formula & space group & theory & remark & result \\
\hline
trigonal CaSb2O6(10-12) on a hexagonal ZnO(11-20) substrate & - & ML-r2SCAN+rVV10 & this method failed a lab check & work of separation 1.3 J/m² \\
SiAlMgOx glass (Si:Al:Mg = 42:32:26) & - & an ML model of a learned potential & - & density 2.6 g/cm³ \\
HfAlBO5 & #129 & ML-r2SCAN+rVV10 & - & bulk modulus 231 GPa \\
Ir in Mo at 450 K & - & ML-r²SCAN & - & free energy of segregation to grain boundaries -1.3 eV \\